L-Mg2NF(101)/cubic InP(110) heterointerface, coincidence cell 2 by ML-r2SCAN+rVV10 with HSE06 band edges -> conduction band discontinuity ΔEc (positive if higher in Mg2NF) 1.55 eV
P-31m SrSb2O6(11-20) on P63/mmc InGaO3(0001) by ML-r2SCAN+rVV10 with HSE06 band edges -> conduction band discontinuity ΔEc (positive if higher in SrSb2O6) 0.81 eV
cubic BaO(100)/orthorhombic Ca3GeO(110) heterointerface by ML-r2SCAN+rVV10 with HSE06 band edges -> conduction band discontinuity ΔEc (positive if higher in BaO) -0.73 eV
tetragonal AgAlS2(101)/trigonal CaMg2As2(10-11) heterointerface by ML-r2SCAN+rVV10 with HSE06 band edges -> conduction band discontinuity ΔEc (positive if higher in AgAlS2) -0.01 eV
cubic Cu3NbSe4(100)/tetragonal AlGaAs2(001) [zincblende (100)] heterointerface by ML-r2SCAN+rVV10 with HSE06 band edges -> conduction band discontinuity ΔEc (positive if higher in Cu3NbSe4) -0.71 eV
Pm-3m LaAlO3(100) on P4/nmm AgLaOS(102), fit 3 by ML-r2SCAN+rVV10 with HSE06 band edges -> conduction band discontinuity ΔEc (positive if higher in LaAlO3) 0.96 eV
orthorhombic InVO4(010)/PbFCl-type LaSF(101) heterointerface, coincidence cell 3 by ML-r2SCAN+rVV10 with HSE06 band edges -> conduction band discontinuity ΔEc (positive if higher in InVO4) 0.04 eV
trirutile Bi2MgO6(110)/wurtzite-derived Mg2PN3(100) heterointerface by ML-r2SCAN+rVV10 with HSE06 band edges -> conduction band discontinuity ΔEc (positive if higher in Bi2MgO6) -4.82 eV
trigonal Ho2O2Se(01-11)/monoclinic Cu2SiSe3(010) heterointerface by ML-r2SCAN+rVV10 with HSE06 band edges (remark: 4f levels left out) -> conduction band discontinuity ΔEc (positive if higher in Ho2O2Se) 0.75 eV
cubic KBr(100)/rhombohedral LaAlO3(01-12) heterointerface by ML-r2SCAN+rVV10 with HSE06 band edges -> conduction band discontinuity ΔEc (positive if higher in KBr) -0.60 eV
I23 Bi12SiO20(100) on I-4 Cu2ZnSnS4(100), fit 2 by ML-r2SCAN+rVV10 with HSE06 band edges -> conduction band discontinuity ΔEc (positive if higher in Bi12SiO20) 0.63 eV
Pnma CaZrO3(001) on I-42m Cu2ZnGeSe4(101) by ML-r2SCAN+rVV10 with HSE06 band edges -> conduction band discontinuity ΔEc (positive if higher in CaZrO3) 2.14 eV
monoclinic ScAl3N4(010) [wurtzite (11-20)]/cubic BeS(111)B heterointerface by ML-r2SCAN+rVV10 with HSE06 band edges -> conduction band discontinuity ΔEc (positive if higher in ScAl3N4) 0.71 eV
rock-salt LiF(100)/cubic SrS(100) heterointerface by ML-r2SCAN+rVV10 with HSE06 band edges -> conduction band discontinuity ΔEc (positive if higher in LiF) 3.87 eV
cubic AlP(110)/ferroelectric orthorhombic HfO2(110) heterointerface by ML-r2SCAN+rVV10 with HSE06 band edges -> conduction band discontinuity ΔEc (positive if higher in AlP) -0.68 eV
tetragonal Ga2AsP(100) [zincblende (110)]/tetragonal Pb2ZrTiO6(100) [perovskite (110)] heterointerface by ML-r2SCAN+rVV10 with HSE06 band edges -> conduction band discontinuity ΔEc (positive if higher in Ga2AsP) 0.50 eV
tetragonal CdZnTe2(100) [zincblende (110)]/YSe3(001) [P2_1/m] heterointerface by ML-r2SCAN+rVV10 with HSE06 band edges -> conduction band discontinuity ΔEc (positive if higher in CdZnTe2) 1.06 eV
chalcopyrite CuAlTe2(001)/cubic Si(100) heterointerface, coincidence cell 2 by ML-r2SCAN+rVV10 with HSE06 band edges -> conduction band discontinuity ΔEc (positive if higher in CuAlTe2) 0.98 eV
trigonal SrSb2O6(11-20)/cubic ZnF2(110) heterointerface by ML-r2SCAN+rVV10 with HSE06 band edges -> conduction band discontinuity ΔEc (positive if higher in SrSb2O6) -0.52 eV
palmierite-type Ba3P2O8(0001)/tetragonal BaTiO3(210) heterointerface by ML-r2SCAN+rVV10 with HSE06 band edges -> conduction band discontinuity ΔEc (positive if higher in Ba3P2O8) 2.99 eV
rhombohedral Bi2Te3(0001)/tetragonal AgGaSe2(101) heterointerface by ML-r2SCAN+rVV10 with HSE06 band edges -> conduction band discontinuity ΔEc (positive if higher in Bi2Te3) -1.04 eV
tetragonal Cu2CdSnS4(001)/rhombohedral Al2O3(01-12) heterointerface by ML-r2SCAN+rVV10 with HSE06 band edges -> conduction band discontinuity ΔEc (positive if higher in Cu2CdSnS4) -4.39 eV
I41/a SrZnF4(001) on C2/m Ga2O3(100) by ML-r2SCAN+rVV10 with HSE06 band edges -> conduction band discontinuity ΔEc (positive if higher in SrZnF4) 1.39 eV
cubic K2O(111)/rhombohedral KNdTe2(0001) heterointerface by ML-r2SCAN+rVV10 with HSE06 band edges (remark: 4f levels left out) -> conduction band discontinuity ΔEc (positive if higher in K2O) 1.38 eV
R-3m Bi2GeTe4(0001) on P4/nmm PrOBr(001) by ML-r2SCAN+rVV10 with HSE06 band edges (remark: 4f levels left out) -> conduction band discontinuity ΔEc (positive if higher in Bi2GeTe4) -2.48 eV
tetragonal Cu2HgGeS4(001)/Ruddlesden-Popper Ca3Ti2O7(100) heterointerface by ML-r2SCAN+rVV10 with HSE06 band edges -> conduction band discontinuity ΔEc (positive if higher in Cu2HgGeS4) -1.36 eV
tetragonal Si3Ge(112) [diamond structure (110)]/chalcopyrite MgGeAs2(100) heterointerface by ML-r2SCAN+rVV10 with HSE06 band edges -> conduction band discontinuity ΔEc (positive if higher in Si3Ge) -0.36 eV
orthorhombic BaZnF4(010)/tetragonal Ba3SiO5(001) heterointerface by ML-r2SCAN+rVV10 with HSE06 band edges -> conduction band discontinuity ΔEc (positive if higher in BaZnF4) -2.01 eV
monoclinic TiS3(101)/cubic GaAs(100) heterointerface, coincidence cell 2 by ML-r2SCAN+rVV10 with HSE06 band edges -> conduction band discontinuity ΔEc (positive if higher in TiS3) -0.66 eV
tetragonal Ba2CaWO6(101)/tetragonal Sm2O2Te(101) heterointerface by ML-r2SCAN+rVV10 with HSE06 band edges (remark: 4f levels left out) -> conduction band discontinuity ΔEc (positive if higher in Ba2CaWO6) -0.02 eV
cubic NaCl(100)/tetragonal Ca4As2O(001) heterointerface by ML-r2SCAN+rVV10 with HSE06 band edges -> conduction band discontinuity ΔEc (positive if higher in NaCl) 0.75 eV
Pmc21 ScAlN2(010) [wurtzite (10-10)] on I-42d SiO2(001) by ML-r2SCAN+rVV10 with HSE06 band edges -> conduction band discontinuity ΔEc (positive if higher in ScAlN2) -0.58 eV